Surrogate-model predictions

Task: estimate the ML-predicted r2SCAN+rVV10 result for a CuAu(101) coating on YAlO3(010) (orthorhombic perovskite structure) (remark: this method failed a lab check: a work of adhesion's change between two substrates).
Answer: work of separation 1.64 J/m²

Task: estimate the ML-predicted r2SCAN+rVV10 result for a cubic YPt2(110)/cubic TiC(100) junction.
Answer: work of separation 2.68 J/m²